Surrogate-model predictions

ML-estimated HSE06 predicts that the Cu_i defect in the first coordination shell of a single Zr atom replacing Al in α-Al2O3 (remark: shallow levels aren't counted) has a (0/-1) level measured from the valence band maximum of 7.24 eV. estimated r2SCAN gives H in interstitial configuration, q = +1 in BAs (space group F-43m) (zinc-blende) a migration enthalpy of 0.64 eV. ML-HSE06 predicts that Al at a site normally held by Hf and a vacancy on the O sublattice on neighbouring sites in Hf0.5Zr0.5O2 in hafnia's polar orthorhombic form, with Hf and Zr in alternate (001) planes (remark: shallow levels aren't counted) has a +1/0 level, VBM-referenced of 4.22 eV. ML-HSE06 gives the 1NN complex of the N-on-O substitution with Sn at a site normally held by Ga in β-Ga2O3 (remark: shallow levels aren't counted) a transition level for +5/+2 relative to the VBM of 0.55 eV. ML-estimated HSE06 gives a nearest-neighbor pair of a Co_i interstitial and a scandium atom occupying a gallium site in zinc-blende GaSb (space group F-43m) a binding energy of the complex formed via Sc_Ga(0) + Co_i(+1) → Sc_Ga–Co_i(+1) of 0.15 eV. ML-estimated HSE06 gives one H atom in an interstitial position immediately neighbouring a single Fe interstitial in diamond cubic Si (space group Fd-3m) (remark: shallow levels aren't counted) a thermodynamic +1/0 level above the valence band of 0.05 eV. ML-predicted HSE06 gives O at a N site paired with an extra, interstitial Ni atom in cubic BN an association energy for O_N(+1) + Ni_i(0) → O_N–Ni_i(+1) of 0.42 eV. ML-estimated HSE06 predicts that migration of interstitial P in TiO2 (space group I41/amd) (anatase, charge +3) has a kinetic barrier to long-range diffusion of 1.71 eV. ML-estimated HSE06 predicts that a complex of As at a site normally held by Ga and Sr at a site normally held by Ga at nearest-neighbour separation in hexagonal GaN has a pair binding energy for a Fermi level at mid-gap of 1.23 eV. estimated HSE06 predicts that Ta(i) [+1] in SnO2 (space group P42/mnm) (rutile) has an energy barrier for diffusion (excluding formation) of 1.71 eV. surrogate HSE06 gives substitutional Ga on the Si sublattice next to Zn on the Si site in α-quartz SiO2 (space group P3221) a binding energy (positive if they attract) (Ga_Si(0) + Zn_Si(0) → Ga_Si–Zn_Si(0)) of 1.29 eV. ML-predicted HSE06 predicts that the +1 state of interstitial Ta atoms in CdTe (zinc-blende) has a migration barrier of 1.04 eV. ML-estimated HSE06 gives the Ca-on-Si substitution next to substitutional As on the Si site in beta-Si3N4 (remark: shallow levels aren't counted) a ε(0/-1) − E_V of 1.33 eV. surrogate HSE06 predicts that the nearest-neighbour pair of interstitial Cl and one O atom in place of a host As atom in In0.5Ga0.5As, with In and Ga in alternate (001) planes (the real alloy is mostly random) has an energy gain upon O_As(+1) + Cl_i(-1) → O_As–Cl_i(0) of 1.33 eV. ML-predicted HSE06 gives the first-neighbour pair formed by Li occupying one Ca site and the Ga_F substitutional defect in fluorite CaF2 (remark: shallow levels aren't counted) an energy of the -1/-2 transition above the valence band top of 6.41 eV. surrogate r2SCAN gives the 0 state of mobile interstitial Co in LiTaO3 (space group R3c) (rhombohedral) an energy barrier for diffusion (excluding formation) of 0.71 eV. surrogate HSE06 predicts that a complex of substitutional Ta on the Sc sublattice and a C atom at an interstitial site in bixbyite Sc2O3 (remark: shallow levels aren't counted) has a ε(-1/-2) above the valence band maximum of 5.29 eV. ML-HSE06 predicts that Ca on Hf's site next to interstitial N in baddeleyite-type HfO2 has a reaction energy gain for Ca_Hf(-2) + N_i(-1) → Ca_Hf–N_i(-3) of -0.15 eV. surrogate HSE06 gives the Se_N-V_N pair with charge 0 in AlN (wurtzite) a migration barrier of 5.2 eV. ML-predicted HSE06 predicts that Sb at a site normally held by C and an extra Mn atom between lattice sites on neighbouring sites in cubic diamond (C) has a Fermi-level-dependent binding energy at mid-gap of -0.58 eV. ML-HSE06 predicts that the 1NN complex of one Zn atom in place of a host Ti atom with the Zn_Ti substitutional defect in tetragonal SrTiO3 has a binding energy (positive if they attract) (between neutral defects) of 0.68 eV. ML-estimated HSE06 predicts that Na on Sn's site next to P on O's site in alpha-SnO (space group P4/nmm) has a complex binding energy with E_F at the conduction band's bottom of -0.38 eV. surrogate HSE06 predicts that Be on In's site next to Re on In's site in bixbyite In2O3 (space group Ia-3) has a complex binding energy, Be_In(-1) + Re_In(+2) → Be_In–Re_In(+1) of 1.07 eV. ML-predicted HSE06 gives substitutional Cu on the Hf sublattice paired with a Sn atom occupying a Hf site in hafnon, HfSiO4 an energy released by the reaction Cu_Hf(+1) + Sn_Hf(0) → Cu_Hf–Sn_Hf(+1) of 0.1 eV.